Mg3InB2 (space group P3m1); ML-r2SCAN meta-GGA; plasma frequency 5.8 eV
Sc2Ni3GaSi4 (space group P-4m2); ML-r2SCAN meta-GGA; plasma frequency 4.3 eV
Ba6ZnBi8Pd4Au4 (space group #69); ML-r2SCAN meta-GGA; plasma frequency 2.5 eV
LaAuGa2 (space group #62); ML-r2SCAN meta-GGA; plasma frequency 1.9 eV
MgAu2Al (space group #194); ML-r2SCAN meta-GGA; plasma frequency 6.5 eV
BaIr2In3 (space group #63); ML-r2SCAN meta-GGA; plasma frequency 3.1 eV
Ba2PdIr3Sn4 (space group #83); ML-r2SCAN meta-GGA; plasma frequency 3.3 eV
TiCuGa2 (space group #123); ML-r2SCAN meta-GGA; plasma frequency 4.9 eV
CuAu5Ti (space group P4/mmm); ML-r2SCAN meta-GGA; plasma frequency 4.7 eV
La2Mn3CuGe4 (space group #115); ML-r2SCAN meta-GGA; plasma frequency 1.8 eV
La8MnGa9Cu3Sn4 (space group P1); ML-r2SCAN meta-GGA; plasma frequency 1.8 eV
La2TaTi4In2N6 (space group #2); ML-r2SCAN meta-GGA; plasma frequency 2.7 eV
UPd2Si2 (space group #139); ML-r2SCAN meta-GGA; plasma frequency 3.1 eV
Nb7As2P2 (space group #44); ML-r2SCAN meta-GGA; plasma frequency 2.9 eV
Mo2GaC (space group #194); ML-r²SCAN, from the Fermi surface; mean plasma frequency 5.2 eV
Co2Mo7 (space group P-31m); ML-r²SCAN, from the Fermi surface; mean plasma frequency 3.8 eV